Machine-learning estimates, not calculations

Q: What does ML-predicted r²SCAN+rVV10 give for LaBr3(10-10) (P6_3/m) covered by NdPt2(111) (Fd-3m) (remark: this method failed a lab check: work of separation)?
A: The work of separation is 0.9 J/m2.

Task: estimate the ML-predicted r²SCAN+rVV10 result for La2O2S(0001) (P-3m1) covered by Li3P(0001) (P6_3/mmc).
Answer: work of separation 1.4 J/m2

Q: What does ML-predicted r²SCAN+rVV10 give for K2O(111) (Fm-3m) covered by NiB(010) (Cmcm) (remark: this method failed a lab check: work of separation)?
A: The work of separation is 0.6 J/m2.

Task: estimate the ML-predicted r²SCAN+rVV10 result for Fm-3m PrH2(111) on R-3m NaTmS2(0001) (remark: this method failed a lab check: work of separation).
Answer: work of separation 0.9 J/m2

Task: estimate the ML-predicted r²SCAN+rVV10 result for PbS(110) (Fm-3m) covered by CaPtO3(110) (Cmcm).
Answer: work of separation 1.2 J/m2

Q: What does ML-predicted r²SCAN+rVV10 give for Li3NbO4(100) (I-43m) covered by VTc(100) (Pm-3m) (remark: this method failed a lab check: work of separation)?
A: The work of separation is 3.3 J/m2.

Task: estimate the ML-predicted r²SCAN+rVV10 result for SrMg(100) (Pm-3m) covered by LiGa(110) (Fd-3m).
Answer: work of separation 1.3 J/m2

Task: estimate the ML-predicted r²SCAN+rVV10 result for TiSi(210) (Pnma) covered by HfH2(112) (I4/mmm).
Answer: work of separation 2.5 J/m2

Task: estimate the ML-predicted r²SCAN+rVV10 result for MgPSe3(0001) (R-3) covered by Na3Sb(0001) (P6_3/mmc).
Answer: work of separation 0.4 J/m2

Q: What does ML-predicted r²SCAN+rVV10 give for R-3m As(0001) on Pmc21 ScAlN2(010) [wurtzite (10-10)] (remark: this method failed a lab check: work of separation)?
A: The work of separation is 1 J/m2.

Q: What does ML-predicted r²SCAN+rVV10 give for P-3m1 CaMg2As2(0001) on P63mc ZnS(10-10) [4H polytype]?
A: The work of separation is 0.8 J/m2.

Task: estimate the ML-predicted r²SCAN+rVV10 result for Fm-3m MgO(100) on Fm-3m K2Te(111).
Answer: work of separation 0.3 J/m2

Task: estimate the ML-predicted r²SCAN+rVV10 result for a Be(0001)/AlN(11−20) stack (remark: this method failed its lab check).
Answer: work of separation 1.8 J/m2

Q: What does ML-predicted r²SCAN+rVV10 give for a Ti(0001)/VSi2(0001) stack (remark: this method has passed no lab check, and failed one on pairs that react)?
A: The work of separation is 4.7 J/m2.

Q: What does ML-predicted r²SCAN+rVV10 give for CdP2(100) (Pna2_1) covered by TiSe(10-10) (P6_3/mmc) (remark: this method failed a lab check: work of separation)?
A: The work of separation is 0.4 J/m2.

Task: estimate the ML-predicted r²SCAN+rVV10 result for KLaO2(0001) (R-3m) covered by NbC(100) (Fm-3m) (remark: this method failed a lab check: work of separation).
Answer: work of separation 0.3 J/m2

Q: What does ML-predicted r²SCAN+rVV10 give for Fm-3m PtIn2(111) on Pbam Ru5Si3(110)?
A: The work of separation is 2.6 J/m2.

Task: estimate the ML-predicted r²SCAN+rVV10 result for BaAg2(112) (Imma) covered by Mo3B2(100) (P4/mbm).
Answer: work of separation 2.1 J/m2

Q: What does ML-predicted r²SCAN+rVV10 give for La2Pd2O5(100) (P4_2/m) covered by Cu3Au(100) (Pm-3m) (remark: this method failed a lab check: work of separation)?
A: The work of separation is 1.4 J/m2.

Task: estimate the ML-predicted r²SCAN+rVV10 result for BaHBr(001) (P4/nmm) covered by MgAu(110) (Pm-3m) (remark: this method failed a lab check: work of separation).
Answer: work of separation 0.4 J/m2

Task: estimate the ML-predicted r²SCAN+rVV10 result for TiC(100) (Fm-3m) covered by YH2(111) (Fm-3m).
Answer: work of separation 2.2 J/m2

Task: estimate the ML-predicted r²SCAN+rVV10 result for ZrO2(111) (Fm-3m) covered by CsF(100) (Fm-3m).
Answer: work of separation 0.6 J/m2

Q: What does ML-predicted r²SCAN+rVV10 give for Pm-3m TiIr3(100) on Im-3m Li(100)?
A: The work of separation is 3.5 J/m2.

Q: What does ML-predicted r²SCAN+rVV10 give for CoSn2(100) (I4/mcm) covered by Nb3Sn(111) (Pm-3n)?
A: The work of separation is 2.7 J/m2.

Q: What does ML-predicted r²SCAN+rVV10 give for CdBr2(0001) (P6_3mc) covered by CoGe(001) (C2/m) (remark: this method failed a lab check: work of separation)?
A: The work of separation is 0.8 J/m2.

Q: What does ML-predicted r²SCAN+rVV10 give for Ba3P2O8(0001) (R-3m) covered by Re(0001) (P6_3/mmc) (remark: this method failed a lab check: work of separation)?
A: The work of separation is 0.6 J/m2.

Task: estimate the ML-predicted r²SCAN+rVV10 result for Ba3SnO(100) (Pm-3m) covered by TiGa3(101) (I4/mmm).
Answer: work of separation 1.6 J/m2

Q: What does ML-predicted r²SCAN+rVV10 give for Hf5Si3(0001) (P6_3/mcm) covered by LaMg(100) (Pm-3m)?
A: The work of separation is 2.5 J/m2.

Task: estimate the ML-predicted r²SCAN+rVV10 result for CdSe(10-10) (P6_3mc) covered by PbS(100) (Fm-3m).
Answer: work of separation 0.4 J/m2

Q: What does ML-predicted r²SCAN+rVV10 give for YbIn(111) (Pm-3m) covered by PtSn2(111) (Fm-3m)?
A: The work of separation is 1.7 J/m2.

Q: What does ML-predicted r²SCAN+rVV10 give for Na(110) (Im-3m) covered by Co(110) (Fm-3m)?
A: The work of separation is 1.5 J/m2.

Q: What does ML-predicted r²SCAN+rVV10 give for Cu2GeSe3(010) (Cc) covered by ZnF2(110) (P4_2/mnm)?
A: The work of separation is 0.3 J/m2.